A fitted model's guesses for materials that may not exist (not simulated directly).

Compound	Symmetry	Functional	Average imaginary part of the interband relative permittivity (800–2500 nm)
YCd$_5$In$_7$	Imm2, #44	ML-DFT (r2SCAN)	83.4
TlCo$_7$Re$_{24}$Os$_8$	Cmme, #67	ML-DFT (r2SCAN)	61.5
MgPtIrSi	F-43m	ML-DFT (r2SCAN)	22.3
Hf4GaSnN2	P-6m2	ML-DFT (r2SCAN)	31.8